Estimates, from a fitted model

ML-estimated melting point [K]
CoW₂ [Fd3̄m, No. 227] is 2330
RbInBr₄ is 642
In₂SeF₁₀ is 641
PHF₄ is 205
Sm26In9P8 is 1717
Ce2Si5Pd3 is 1641
CsSeSiN is 961
PdCl₄ is 386
Ti₀.₂₅₃₇Mn₀.₇₆₁₂O₂ [P3̄m1, No. 164] is 1768
Pr₂AlSiTe₂Se₃ is 1361
BaYF₅ is 1269
Y₂Tl is 1661
I₂Se is 409
SrClI [Pnma, No. 62] is 975
Cs₈Ti₄₄ is 1356
Pr8B7 is 1549
Dy2Mo3O12 is 1452
CsTi₁₀C₄O₂ is 2350
Na₂Sn(AsSe₃)₂ [P3̄, No. 147] is 707
Y6Ni [I4/mcm] is 1170
Na3EuCl6 [Fm-3m] is 895
PdSi4 is 1083
Rb₂SeBr₆ [Fm3̄m, No. 225] is 886
HfCu is 1423
ZrSb₄ is 1166
TlBrO₃ is 598
Cu₂AsPS₇ is 756
LuGe₂Br₁₁ is 483
Na₂GeS₃ [P1̄, No. 2] is 921
GaBr₁₀SeI is 379
CsCrO₂ is 1705
SrNi₃MoO₇ is 1709